{"formula": "I4/mmm Ba2HfS4(001) on R-3c AlF3(10-11)", "xc": "ML-r2SCAN+rVV10", "remark": "this method failed a lab check", "work of separation [J/m²]": 0.85}
{"formula": "Mg₂PdSr₂", "sg": "C2/m, #12", "xc": "ML-DFT-r2SCAN", "estimated band gap [eV]": 0.00}
{"formula": "Al₂VTi", "sg": "P4/mmm, #123", "xc": "ML-DFT-r2SCAN", "shear modulus [GPa]": 75}
{"formula": "ZrO₂/CrSr interface", "xc": "ML-DFT-r2SCAN", "remark": "a learned potential made the glass; this method failed a lab check", "effective work function [eV]": 3.56}